Mg$_2$Rh$_3$Sn (P$\bar{3}$m1, no. 164), (11$\bar{2}$0) slab
functional: ML-r²SCAN
direction-averaged surface stress (tensile positive): 1.95 N/m